ML-r2SCAN predicts that Se in Ag at 600 K has a Gibbs free energy of grain boundary segregation of -0.32 eV.
ML-r2SCAN+rVV10 gives Sr2PdHf [Cmcm] a predicted band gap of 0.00 eV.
ML-r2SCAN predicts that Ca in Cu at 650 K has a Gibbs free energy of grain boundary segregation of -1.36 eV.
ML-r2SCAN predicts that an Al6Ga8Zn(0001) slab [P-3] has an electron work function of 4.18 eV.